Predictions of a model fitted to DFT for known or invented materials (not simulated directly).

Formula; Symmetry; Functional; Result
MgFeNb2O7; P-1; ML-HSE06; electronic permittivity 4.52
CaB2S3O13; P21/m; ML-r2SCAN; electronic permittivity by r2SCAN 2.47
Al6Ga4Ni7O22; R3; ML-HSE06, on the structure from r²SCAN+U; electronic permittivity 3.72
Ba2GeTe2S2; P21/m; ML-r²SCAN and r²SCAN+rVV10; electronic permittivity 6.04
BaSc2S4; Cmcm; ML-r2SCAN; electronic permittivity 6.61
(NH4)6Zn6TlF21; R-3; ML-r2SCAN; electronic permittivity by r2SCAN 2.42
Sr2BiNbO6; P4mm; ML-HSE06; electronic permittivity 4.21
Lu2CuZn2P3; Immm; ML-HSE06; electronic permittivity 13.7